Machine-learning estimates, not calculations

Compound; Space group; System; Method; Remark; Result
HfO2; P21/c; diffusing Ba interstitials [+2], monoclinic; ML-HSE06; -; rate-limiting migration barrier 2.2 eV
zinc-blende SiGe; F-43m; first-neighbour pair formed by the C_Si substitutional defect and the Si_i defect, an ordered alloy; surrogate HSE06; -; binding energy (positive if they attract) (C_Si(0) + Si_i(+1) → C_Si–Si_i(+1)) 1.17 eV
cubic BN; -; Be atom at an interstitial site beside Nb substituting for B; surrogate HSE06; shallow levels aren't counted; ε(+3/+2) referenced to the valence band edge 1.7 eV
diamond cubic Si; Fd-3m; Ag on Si's site next to Pd on Si's site; ML-estimated HSE06; -; binding energy of the -1 complex 1.75 eV
zinc-blende GaAs; F-43m; Fe_i defect next to Cr at an interstitial site; ML-predicted HSE06; shallow levels aren't counted; +2/+1 level relative to the VBM 0.49 eV
β-Ga2O3; -; first-neighbour pair formed by Ti on the Ga sublattice and the Ba_Ga substitutional defect; ML-HSE06; -; fixed-charge binding energy for Ba_Ga(-1) + Ti_Ga(+1) → Ba_Ga–Ti_Ga(0) 0.72 eV
cubic diamond (C); -; complex of the Be-on-C substitution and the Mn_i defect at nearest-neighbour separation; ML-HSE06; -; pair binding energy (Be_C(0) + Mn_i(+2) → Be_C–Mn_i(+2)) 4.56 eV
hexagonal GaN; -; Mg_Ga-Te_N pair; ML-estimated HSE06; shallow levels aren't counted; distance of the +2/+1 level below the conduction band 2.91 eV
2H-MoS2; -; K at an interstitial site with Ga occupying one Mo site as its nearest neighbour; ML-estimated HSE06; -; Fermi-level-dependent binding energy at mid-gap 1.02 eV
monoclinic ZrO2; -; extra N atom between lattice sites and W substituting for Zr on neighbouring sites; ML-HSE06; -; binding energy of the neutral pair 2.14 eV
θ-Al2O3; -; Lu_i, q = +1; ML-estimated HSE06; -; long-range migration barrier 1.52 eV
4H-SiC; -; Li_C substitution paired with a V_Si vacancy; surrogate HSE06; shallow levels aren't counted; +2/+1 level below the conduction band minimum 3.07 eV
low quartz (SiO2); -; F on O's site next to S on O's site; estimated HSE06; -; binding energy (attraction positive) for F_O(+1) + S_O(+1) → F_O–S_O(+2) -0.47 eV
wurtzite AlN; P63mc; Hf_Al substitutional defect next to a single As atom replacing N; ML-estimated HSE06; shallow levels aren't counted; depth of the +4/+3 level below the CBM 5.46 eV
HfSiO4; I41/amd; tungsten at a silicon site beside potassium on the hafnium site; ML-estimated HSE06; -; binding energy for K_Hf(-3) + W_Si(-1) → K_Hf–W_Si(-4) -0.59 eV
InGaZnO4; P2/m; Sn_Ga substitution beside Ge replacing a Zn atom, an ordered alloy; ML-predicted HSE06; shallow levels aren't counted; ε(+3/+1) − E_V 2.96 eV
TaC; Fm-3m; Al_C bound to a nearest-neighbour C vacancy, rock-salt; ML-estimated r2SCAN; -; energy barrier for diffusion (excluding formation) 4.19 eV
orthorhombic Si2N2O; -; nearest-neighbor pair of a Mn_i interstitial and a H interstitial; ML-HSE06; -; binding energy (positive if they attract) (H_i(-1) + Mn_i(-1) → H_i–Mn_i(-2)) -0.2 eV
beta-trisilicon tetranitride; P63/m; vanadium interstitial defect adjacent to an O atom occupying a N lattice site; surrogate DFT-HSE06; shallow levels aren't counted; trap level Et − Ev (+3/+2) 1.36 eV
bcc Nb; -; Sc_Nb–V_Nb complex; surrogate r2SCAN; -; migration barrier 0.99 eV
2H-WSe2; P63/mmc; Cl_Se-Ti_W complex; estimated HSE06; shallow levels aren't counted; E(0/-1) − E_VBM 0.25 eV
wurtzite ZnO; P63mc; Cu_Zn-Ni_i complex; estimated HSE06; -; binding energy in the neutral charge state 0.97 eV
bixbyite In2O3; -; nearest-neighbour pair of the S-on-O substitution and the O_i defect; ML-estimated HSE06; shallow levels aren't counted; transition level above valence band (+5/+2) 0.91 eV
rhombohedral LaAlO3; -; complex of the Hf_Al substitutional defect and the Cl_O substitutional defect at nearest-neighbour separation; ML-HSE06; -; fixed-charge binding energy (q = +2) -0.15 eV